Estimates for ideal, clean interfaces

R-3m PdCoO2(0001) grown on I4/mmm Gd2BiO2(001) | ML-estimated r2SCAN+rVV10 | ideal work of separation: 5.4 J m⁻²
P2_1/m Ir4Si5(001) grown on I-42m Cu2CdSiTe4(103) | ML-estimated r2SCAN+rVV10 (remark: this method failed a lab check: work of separation) | ideal work of separation: 1.3 J m⁻²
P63/mmc PtSn(10-10) on Pm-3m YbPd(110) | ML-estimated r2SCAN+rVV10 | ideal work of separation: 2.15 J m⁻²
Pbam Ru5Si3(010) on Fm-3m HfC(100) | ML-estimated r2SCAN+rVV10 | ideal work of separation: 3.01 J m⁻²
I4/mcm Nb5Si3(100) grown on P6_3/mmc Zr(10-10) | ML-estimated r2SCAN+rVV10 | ideal work of separation: 3.93 J m⁻²
Pm-3m Ti3AlC(100) grown on Fm-3m Co2FeGa(111) | ML-estimated r2SCAN+rVV10 | ideal work of separation: 4.51 J m⁻²
P3_121 Te(10-10) grown on P-3m1 SrMg2As2(10-11) | ML-estimated r2SCAN+rVV10 | ideal work of separation: 0.44 J m⁻²
NiAl(110) on Ta-ended TaN(10−11) (tungsten carbide structure) | ML-estimated r2SCAN+rVV10 (remark: this method has passed no lab check, and failed one on pairs that react) | ideal work of separation: 3.65 J m⁻²